Machine-learning estimates for real and hypothetical materials:

formula, space group, functional, remark, result
Al3Zn9Cu2Si4(201) slab, "C2/m, No. 12", ML-r2SCAN, -, surface energy 0.8 J/m2
Fm-3m Ni(111) on Pmn21 Ag3PS4(010), -, ML-r2SCAN+rVV10 with HSE06 band edges, this method failed a lab check, electron barrier 1.2 eV
Tl2MgGeO6, "P21/c, No. 14", ML-HSE06, without LO-TO splitting, highest zone-center phonon 671 cm-1
bcc Li(110)/antifluorite Mg2Si(111), -, ML-r2SCAN+rVV10, this method failed a lab check, work of separation 1.0 J/m²